These calculated values have been blurred a little, so none is exact

monoclinic HfO2 (P2_1/c, #14), complex formed by substitutional W on the Hf site and substitutional Sn on the Hf site by approximate HSE06 -> Eb (positive = bound) for Sn_Hf⁰ + W_Hf⁺ → (Sn_Hf-W_Hf)⁺ 0.31 eV
wurtzite GaN, complex formed by substitutional O on the N site and substitutional Al on the Ga site by approximate HSE06 -> Eb (positive = bound) for neutral pair from neutral constituents 0.16 eV